compound & symmetry & system & method & remark & result \\
\hline
PbGe$_2$O$_5$ & No. 15 & - & ML-r2SCANh & without LO-TO splitting & highest Γ-point phonon frequency 905 cm^-1 \\
In$_6$WO$_{12}$(0001)/BaSnO$_3$(100) stack & - & - & ML-r2SCAN+rVV10 & this method failed a lab check & work of interfacial separation 1.50 J/m2 \\
Zn2CdRu6O15 & I213 & O vacancy & ML-DD-RSH-CAM & further charges may be stable & donor level (+/0) above E$_v$ 1.31 eV \\
CaV2ZnN2O8 & P213 & - & ML-DFT-HSE06 & - & high-frequency relative permittivity 3.28 \\
Fr2Sn2PCl3O6 & R3m & - & ML-DFT-r2SCAN & - & G 13.7 GPa \\
YIn$_3$/AlGaAs$_2$(001) Schottky contact & - & - & ML-DFT-r2SCAN & - & γ$_{int}$ 0.12 J/m2 \\
ZrGe$_2$/diamond(100) Schottky contact & - & - & ML-DFT-r2SCAN & - & γ$_{int}$ 3.31 J/m2 \\
Ir(001)–HfC(110) interface & - & - & ML-r2SCAN+rVV10 & this method failed a lab check & work of separation (WoS) 5.45 J/m2 \\
intermetallic Y$_3$Ni$_2$Cu$_9$ & No. 71 & - & ML-DFT-r2SCAN & - & G 40.7 GPa \\
K$_6$NpCl$_4$F$_{26}$ & No. 87 & - & ML-DFT-HSE06 & - & predicted energy gap 2.65 eV \\
intermetallic CuPd$_2$BiGa & No. 11 & neutral Cu vacancy, Cu-rich limit & ML-r2SCAN+rVV10 & - & energy of formation 0.35 eV \\
Pt$_2$Si$_3$(0001)/RuAs$_2$(010) stack, fit 3 & - & - & ML-r2SCAN+rVV10 & this method failed a lab check & work of interfacial separation 1.92 J/m2 \\
TiB/AlGaN$_2$(000$\bar{1}$) Schottky contact & - & - & ML-DFT-r2SCAN & - & γ$_{int}$ -0.25 J/m2 \\
Cd3Hg6Ge2Te3Se6S2 & P-1 & - & ML-HSE06 with spin–orbit coupling & - & electron band mass 0.144 m0 \\
monolayer WSSe (Se side down) on Au(100) & - & - & ML-r2SCAN+rVV10 & - & unrelaxed work of adhesion 0.67 J/m2 \\
β-Al1.5Ga0.5O3/β-In0.25Ga1.75O3 on β-Ga2O3(010) & - & - & an ML model of a dielectric-dependent hybrid with spin–orbit coupling & this method failed a lab check & conduction-band edge of the second layer above that of the first layer -1.69 eV \\
Er$_5$Tm$_5$As$_8$S$_2$ & No. 44 & - & ML-DFT-r2SCAN & - & E$_{form}$ -1.90 eV atom⁻¹ \\
Zn-In-W-O glass (cation ratio Zn:In:W = 67:21:12) & - & - & ML-r2SCAN+rVV10 & a learned potential made the glass & E$_{form}$ -1.75 eV atom⁻¹ \\
intermetallic SrInBi$_4$ & No. 63 & (1 0 1) facet & ML-r2SCAN+rVV10 & - & work function φ 3.85 eV \\
Ca2MgO4 & Pbam & temperature: 300 & ML-r2SCAN+rVV10 & - & average LTC at 300 K excluding isotope scattering, from r2SCAN Boltzmann transport calculations 8.8 W/m-K \\
Ti(SeO$_3$)$_2$ & No. 146 & - & ML-r2SCAN+rVV10 & - & electron band mass 3.6 m0 \\
amorphous SiO$_2$/HfO$_2$ with a dipole layer of Sn oxide (3.6×10¹⁴ cations/cm²) & - & - & ML-DFT-r2SCAN & a learned potential made the glass; this method failed a lab check; the HfO2 is largely crystalline & ΔV$_T$ -0.016 V \\
RuB2 on Si(110), with segregated Te & - & - & ML-r2SCAN with HSE06 band edges & this method failed a lab check & n-SBH 0.27 eV \\
NdBrF2 & R-3m & - & ML-r2SCAN+rVV10 & 4f levels left out & predicted energy gap 5.38 eV \\